Estimates for ideal, clean interfaces

{"formula": "P42/mnm RuO2(110) on Fd-3m LaRu2(100)", "xc": "ML-estimated r2SCAN+rVV10", "interface separation energy [J m⁻²]": 3.59}
{"formula": "Ni(111)/N-terminated tungsten carbide-type TaN(0001) stack", "xc": "ML-estimated r2SCAN+rVV10", "remark": "this method has passed no lab check, and failed one on pairs that react", "work of interfacial separation per unit area [J m⁻²]": 3.66}
{"formula": "hexagonal Pt2Si3(10-10)/rhombohedral Ni3S2(10-11)", "xc": "ML-estimated r2SCAN+rVV10", "interface separation energy [J m⁻²]": 1.63}
{"formula": "Fm-3m Al(100) on Pm-3m ThTe(110)", "xc": "ML-estimated r2SCAN+rVV10", "interface separation energy [J m⁻²]": 1.66}
{"formula": "orthorhombic Zr2Se(110)/cubic FeNi3(110)", "xc": "ML-estimated r2SCAN+rVV10", "interface separation energy [J m⁻²]": 4.07}
{"formula": "cubic AcH2(110)/monoclinic Nb2Se(100)", "xc": "ML-estimated r2SCAN+rVV10", "interface separation energy [J m⁻²]": 1.27}
{"formula": "cubic CdTe(110)/rhombohedral Ba3V2O8(01-12)", "xc": "ML-estimated r2SCAN+rVV10", "interface separation energy [J m⁻²]": 0.39}
{"formula": "cubic YZn(100)/cubic Pt(100)", "xc": "ML-estimated r2SCAN+rVV10", "interface separation energy [J m⁻²]": 5.24}
{"formula": "cubic Sc4C3(110)/cubic LiI(110)", "xc": "ML-estimated r2SCAN+rVV10", "interface separation energy [J m⁻²]": 1.28}
{"formula": "Fm-3m Ir(100) on I4/mcm W2B(101)", "xc": "ML-estimated r2SCAN+rVV10", "interface separation energy [J m⁻²]": 6.49}
{"formula": "orthorhombic YGe(001)/cubic LaSe(100)", "xc": "ML-estimated r2SCAN+rVV10", "interface separation energy [J m⁻²]": 1.08}
{"formula": "cubic ScPt(110)/monoclinic In2Ge2O7(010)", "xc": "ML-estimated r2SCAN+rVV10", "remark": "this method failed a lab check: work of separation", "interface separation energy [J m⁻²]": 2.74}
{"formula": "orthorhombic BiGaO3(001)/trigonal PbSb2O6(10-12)", "xc": "ML-estimated r2SCAN+rVV10", "interface separation energy [J m⁻²]": 1.27}
{"formula": "cubic CdS(110)/hexagonal AgCoO2(10-10)", "xc": "ML-estimated r2SCAN+rVV10", "interface separation energy [J m⁻²]": 0.8}
{"formula": "cubic ScNiSb(100)/cubic RbCaF3(100)", "xc": "ML-estimated r2SCAN+rVV10", "interface separation energy [J m⁻²]": 1}
{"formula": "Ta(110)/VB(101) stack", "xc": "ML-estimated r2SCAN+rVV10", "remark": "this method has passed no lab check, and failed one on pairs that react", "work of interfacial separation per unit area [J m⁻²]": 5.08}
{"formula": "Au(001)/BeO(11−20) stack", "xc": "ML-estimated r2SCAN+rVV10", "remark": "this method failed a lab check: a work of adhesion's change between two substrates", "work of interfacial separation per unit area [J m⁻²]": 0.56}
{"formula": "Pm-3m Fe4N(100) on P63/mcm Ta5N6(0001)", "xc": "ML-estimated r2SCAN+rVV10", "interface separation energy [J m⁻²]": 2.84}
{"formula": "P63mc InN(11-20) on Fm-3m CrN(100)", "xc": "ML-estimated r2SCAN+rVV10", "interface separation energy [J m⁻²]": 1.68}
{"formula": "cubic Pd(111)/hexagonal SrCuAs(10-10)", "xc": "ML-estimated r2SCAN+rVV10", "remark": "this method failed a lab check: work of separation", "interface separation energy [J m⁻²]": 1.91}
{"formula": "cubic Au(111)/hexagonal Hf(0001)", "xc": "ML-estimated r2SCAN+rVV10", "interface separation energy [J m⁻²]": 3.92}
{"formula": "orthorhombic ZrSi(010)/orthorhombic Pd7Se4(100)", "xc": "ML-estimated r2SCAN+rVV10", "interface separation energy [J m⁻²]": 2.61}
{"formula": "cubic LaCd(100)/hexagonal TaB2(0001)", "xc": "ML-estimated r2SCAN+rVV10", "interface separation energy [J m⁻²]": 3.83}
{"formula": "Ir(001)/N-terminated Ta2N(−12−11) stack", "xc": "ML-estimated r2SCAN+rVV10", "remark": "this method has passed no lab check, and failed one on pairs that react", "work of interfacial separation per unit area [J m⁻²]": 5.09}